Estimates, from a fitted model

For each compound: ML-estimated volume per atom [Å³]; ML-estimated enthalpy of formation [eV per atom]
ThB7V3, 9.69 -0.69
NaPa5O13, 13.60 -3.77
LiNpH2SO7, 11.75 -2.02
U3OsC4, 13.56 -0.39
UAl8Pt4, 16.56 -0.87